Values estimated by a neural network for possibly hypothetical materials (not calculations):

When Pt5I8Br12 [C2/m] is calculated with ML-r2SCAN+rVV10 shifted to the HSE06 gap, the double refraction at long wavelengths is 0.26.

We ran ML-r2SCAN+rVV10 shifted to the HSE06 gap on Rb₂PdBr₃I [Amm2] and found that its double refraction at long wavelengths is 0.3.

When Ba₃U₂O₆N₂ [I4/m] is calculated with ML-r2SCAN shifted to the HSE06 gap, the double refraction at long wavelengths is 0.17.

When Li₂CeCoO₄ [I4̄2m] is calculated with ML-r2SCAN+U shifted to the HSE06 gap, the double refraction at long wavelengths is 0.05.

We ran ML-r2SCAN shifted to the HSE06 gap on HoRhSbO₆ [P312] and found that its double refraction at long wavelengths is 0.3.

We ran ML-r2SCAN shifted to the HSE06 gap on CeO(SO₄) [P4₂/n] and found that its double refraction at long wavelengths is 0.11.

When TlYS2 [R-3m] is calculated with ML-r2SCAN+rVV10 shifted to the HSE06 gap, the double refraction at long wavelengths is 0.07.

When LiPb₂TeS₅ [P1̄] is calculated with ML-r2SCAN+rVV10 shifted to the HSE06 gap, the double refraction at long wavelengths is 0.5.

We ran ML-r2SCAN+rVV10 shifted to the HSE06 gap on SnZnSe₂ [Pmc2₁] and found that its double refraction at long wavelengths is 0.22.

When BaLiInMo₂F₁₀ [P1̄] is calculated with ML-r2SCAN+U shifted to the HSE06 gap, the double refraction at long wavelengths is 0.05.

When Fr₃RbCa₂Cd₂Sb₄ [P1̄] is calculated with ML-r2SCAN+rVV10 shifted to the HSE06 gap, the double refraction at long wavelengths is 0.12.

We ran ML-r2SCAN shifted to the HSE06 gap on Bi₄SnSi₅O₁₈ [Pm] and found that its double refraction at long wavelengths is 0.04.